Estimates, from a fitted model

For each compound: ML-estimated bandgap [electron volts]; ML-estimated formation enthalpy per atom [eV atom⁻¹]; ML-estimated volume per atom [Å³ per atom]; ML-estimated thermal conductivity k [W/mK]; ML-estimated Debye temperature Θ_D [K]
ZnIn$_{0.25}$Ga$_{0.75}$AlS$_{4}$, 3.66 -1.12 21 2.51 339
KAlGa2O5, 4.94 -2.56 13.7 4.09 442
KSb$_{5}$Se$_{8}$, 1.13 -0.39 28 0.71 170
Ba2GeS2O2, 3.79 -2.32 22 1.35 247
RbPb0.23Sn0.77Br3, 1.89 -1.33 38 0.346 131
Cd0.06In0.94Te0.04As0.96, 0.55 -0.27 28 6.9 234
Fe0.8In0.2TeClO3, 2.27 -1.33 16.6 1.83 276
RbAs$_{0.1}$Ag$_{4.9}$P$_{2}$S$_{8}$, 2.50 -0.45 22 0.263 198